Estimated by a model fitted to DFT

surrogate HSE06 gives the Hf_Ga substitutional defect paired with the N_i defect at nearest-neighbour distance in β-Ga2O3 a charge-neutral pair binding energy of 2.31 eV.
estimated HSE06 predicts that Ba on Ge's site next to interstitial Be in germanium has an energy lowering upon pairing, Ba_Ge(0) + Be_i(+2) → Ba_Ge–Be_i(+2) of 1.03 eV.
estimated HSE06 predicts that substitutional B on the Hf site with W substituting for Hf as its nearest neighbour in monoclinic HfO2 has a binding energy for B_Hf(-1) + W_Hf(+2) → B_Hf–W_Hf(+1) of 1.11 eV.
ML-predicted HSE06 gives Cu at an interstitial site as a nearest neighbour of a single O interstitial in diamond cubic Si [Fd-3m] a binding energy (attraction positive) for Cu_i(0) + O_i(0) → Cu_i–O_i(0) of 0.24 eV.
estimated HSE06 predicts that Na at a Sn site paired with a Li_i interstitial in α-SnO [P4/nmm] has a Fermi-level-dependent binding energy at the valence band's top of 0.4 eV.
surrogate HSE06 gives C on O's site next to Na on Si's site in α-quartz SiO2 a binding energy with pair and constituents neutral of 6.52 eV.
ML-HSE06 predicts that a vacancy on the Zn sublattice and a single O interstitial side by side in wurtzite ZnO [P63mc] has a binding energy associated with v_Zn(+1) + O_i(+1) → v_Zn–O_i(+2) of 2.39 eV.
estimated HSE06 predicts that Al on C's site next to P on C's site in 4H-SiC [P63mc] has a stabilization energy of the pair in Al_C(0) + P_C(+1) → Al_C–P_C(+1) of 0.14 eV.